Surrogate-model predictions

At the estimated HSE06 level, a complex of F substituting for P and a Zr atom occupying an In site in zinc-blende InP shows a binding energy (positive if they attract) (F_P(0) + Zr_In(+1) → F_P–Zr_In(+1)) of 0.53 eV.
At the surrogate HSE06 level, interstitial Fe and the Si_Ge substitutional defect side by side in germanium shows a E_B (neutral) of 0.09 eV.
According to surrogate HSE06, a nearest-neighbor pair of tin at a gallium site and silicon on the oxygen site in beta-Ga2O3 (C2/m) has a binding energy of the pair in charge state 0 of 0.7 eV.
According to ML-predicted HSE06, the Ga_C-O_C pair in 4H-SiC has a E_B (neutral) of 2.32 eV.